Surrogate-model predictions

At the ML-estimated r²SCAN+rVV10 level, cubic ScSe (100) with a cubic YRh2 (111) overlayer shows a work of separation W_sep of 1.91 J/m². According to ML-estimated r²SCAN+rVV10, Fm-3m ErSb(100) on Fm-3m PbSe(100) (remark: this method failed a lab check: work of separation) has a work of separation W_sep of 1.09 J/m². At the ML-estimated r²SCAN+rVV10 level, cubic HfO2 (111) with a cubic Bi2Ir2O7 (111) overlayer (remark: this method failed a lab check: work of separation) shows a work of separation W_sep of 2.39 J/m². At the ML-estimated r²SCAN+rVV10 level, cubic RhSi (110) with a W (110) (Im-3m) overlayer shows a work of separation W_sep of 4.11 J/m². According to ML-estimated r²SCAN+rVV10, I41/amd YSi2(001) on Pm-3m LaAlO3(100) (remark: this method failed a lab check: work of separation) has a work of separation W_sep of 1.55 J/m². According to ML-estimated r²SCAN+rVV10, cubic Ca (111) with a cubic YZn (111) overlayer has a work of separation W_sep of 1.56 J/m². According to ML-estimated r²SCAN+rVV10, tetragonal ZrO2 (001) with a hexagonal Cd (0001) overlayer (remark: this method failed a lab check: work of separation) has a work of separation W_sep of 0.55 J/m². At the ML-estimated r²SCAN+rVV10 level, cubic TaN (100) with a cubic HoHg (110) overlayer shows a work of separation W_sep of 2.25 J/m². At the ML-estimated r²SCAN+rVV10 level, cubic Ge (111) with a hexagonal Nb3S4 (11-20) overlayer (remark: this method failed a lab check: work of separation) shows a work of separation W_sep of 0.96 J/m². According to ML-estimated r²SCAN+rVV10, hexagonal Pt2B (0001) with a hexagonal Ti2AlN (0001) overlayer has a work of separation W_sep of 6.25 J/m². At the ML-estimated r²SCAN+rVV10 level, monoclinic As2Te3 (100) with a cubic BaZrO3 (100) overlayer shows a work of separation W_sep of 0.29 J/m². At the ML-estimated r²SCAN+rVV10 level, orthorhombic InGaN2 (010) [wurtzite (10-10)] with a cubic Mo3Ga (100) overlayer (remark: this method failed a lab check: work of separation) shows a work of separation W_sep of 3 J/m². According to ML-estimated r²SCAN+rVV10, cubic Cr (100) with a cubic YZn (110) overlayer has a work of separation W_sep of 2.56 J/m². At the ML-estimated r²SCAN+rVV10 level, cubic SnTe (100) with a TaN (11-20) (P-62m) overlayer (remark: this method failed a lab check: work of separation) shows a work of separation W_sep of 0.78 J/m². According to ML-estimated r²SCAN+rVV10, an Y (0001)/zinc blende-type SiC (110) stack (remark: this method failed its lab check) has a work of separation W_sep of 3.55 J/m². According to ML-estimated r²SCAN+rVV10, tetragonal Pd4S (001) with a cubic SrHg (100) overlayer has a work of separation W_sep of 2.78 J/m².